A fitted model's guesses for real and hypothetical materials (not simulated directly)

[ML-DFT-HSE06] trigonal CaV4HS9Br6 (P312): predicted bandgap = 1.9 eV
[ML-DFT-HSE06] orthorhombic Ca2F3 (Imm2): predicted bandgap = 1.5 eV
[ML-DFT-HSE06] monoclinic dimanganese trisulfide (P2/c): predicted bandgap = 0.1 eV
[ML-DFT-HSE06] NaLu4S5 (R-3m): predicted bandgap = 0.0 eV
[ML-DFT-HSE06] rhombohedral La4Ti2ReO12 (R-3): predicted bandgap = 2.1 eV
[ML-DFT-HSE06] monoclinic SrLaMgNbO6 (Pc): predicted bandgap = 5.2 eV
[ML-DFT-HSE06] cubic Sm3Ni2Ge3 (I-43m) (remark: 4f levels left out): predicted bandgap = 0.0 eV
[ML-DFT-HSE06] triclinic Zr2PdSe3F6 (P-1): predicted bandgap = 1.1 eV
[ML-DFT-HSE06] KAgHgSnTe4 (I-4): predicted bandgap = 0.8 eV
[ML-DFT-HSE06] triclinic LaBi3O6 (P-1): predicted bandgap = 3.4 eV
[ML-DFT-HSE06] monoclinic Ta3O4F7 (P21/m): predicted bandgap = 5.1 eV
[ML-DFT-HSE06] triclinic C10H24InN3 (P-1): predicted bandgap = 4.9 eV
[ML-DFT-HSE06] orthorhombic SiSn3Bi2O11 (Immm): predicted bandgap = 3.7 eV
[ML-DFT-HSE06] orthorhombic KAt·H2O (Pmma): predicted bandgap = 3.9 eV
[ML-DFT-HSE06] K2Pb(CO3)2 (R-3): predicted bandgap = 4.8 eV
[ML-HSE06+D3] orthorhombic CdGa2SiSb4 (Pmn21): predicted bandgap = 0.8 eV
[an ML model of an optimally tuned hybrid with spin-orbit coupling] orthorhombic Mg2TiNbO5N (Pbca): predicted bandgap = 4.3 eV
[ML-DFT-HSE06] cubic Co3LuO6 (Ia-3): predicted bandgap = 3.2 eV
[ML-DFT-HSE06] monoclinic Sr2FeS (P21/m): predicted bandgap = 0.2 eV
[ML-DFT-HSE06] monoclinic Rb2Hg4I5Br5 (P21/m): predicted bandgap = 2.7 eV
[ML-DFT-HSE06] Sr3Si2Sn6GeSe3O21 (P-1): predicted bandgap = 3.1 eV
[ML-DFT-HSE06] monoclinic Sr2CaCu2Sb4 (C2/m): predicted bandgap = 0.0 eV
[ML-DFT-HSE06] orthorhombic Sr3B14F6 (Cmcm): predicted bandgap = 1.0 eV
[ML-DFT-HSE06] monoclinic Cs2RbPuNi2F12 (Cm): predicted bandgap = 2.6 eV